# Learned estimates of DFT results for materials that may not exist (not simulated directly)

AgZn2TlTe4 [I-42m], (001) surface / an ML model of the study of adsorption in HSE06+D4 (starting from r²SCAN's structures) / E_ads(H) from HSE06+D4: 1.02 eV
Bi₂S₃ [Pnma, orthorhombic] / ML-r²SCAN and r²SCAN+rVV10 / optical dielectric constant: 11.7
ML MoTe₂/Ta₂Se / ML-r²SCAN+rVV10 with HSE06 band edges (remark: this method failed a lab check) / φ_Bn: 0.30 eV
KCu₂NbSe₄ [Ama2, orthorhombic], substitutional Sm on the K site / ML-HSE06 (remark: further charges may be stable; 4f levels left out) / transition level ε(+/0) measured from the VBM: 1.71 eV